Rough figures, taken from calculations and perturbed at random

C on O's site next to Sc on Zr's site in monoclinic ZrO2 was studied in approximate HSE06 (remark: C_O–Sc_Zr(+3) has rearranged away from the named sites), where its thermodynamic charge transition level (+5/+3) from the valence band equals 2.96 eV.
Be substituting for Ga paired with a Mg atom occupying a Ga site in wurtzite GaN (P63mc) was studied in approximate HSE06 (remark: the host may rearrange around Be_Ga–Mg_Ga(+1)), where its ε(+1/-1) above the valence band maximum equals -0.24 eV.
A single S atom replacing O adjacent to the S-on-O substitution in monoclinic HfO2 was studied in approximate HSE06 (remark: a level of S_O–S_O may be missing), where its transition level above valence band (0/-1) equals 4.88 eV.
Within approximate HSE06, the nearest-neighbour configuration of substitutional C on the O site and substitutional C on the O site in HfZrO4 (Pc) (an ordered alloy) (remark: a level of C_O–C_O may be missing) is found to have a +2/0 level relative to the VBM of 3.58 eV.
Within approximate HSE06, O substituting for N in wurtzite AlN is found to have a (+1/-1) level measured from the valence band maximum of 5.29 eV.
A S_O substitution beside substitutional C on the Si sublattice in low quartz (SiO2) was studied in approximate HSE06 (remark: C_Si–S_O can rearrange into a lower defect), where its ε(+1/0) above the valence band maximum equals 1.58 eV.
N substituting for Si paired with interstitial Ni in Si-I was studied in approximate HSE06 (remark: the host may rearrange around N_Si–Ni_i(0); the host may rearrange around N_Si–Ni_i(-1)), where its (0/-1) level measured from the valence band maximum equals 0.56 eV.
The 1NN complex of the Ge_Ga substitutional defect with C at a site normally held by O in β-Ga2O3 (C2/m) was studied in approximate HSE06 (remark: C_O–Ge_Ga(+5) may not be converged; the host may rearrange around C_O–Ge_Ga(+5)), where its energy of the +5/+1 transition above the valence band top equals 1.37 eV.
Within approximate HSE06, N at an O site beside N at an O site in α-Al2O3 (remark: N_O–N_O(+4) may not be converged; the host may rearrange around N_O–N_O(+3); the host may rearrange around N_O–N_O(+4)) is found to have a ε(+4/+3) − E_V of 1.17 eV.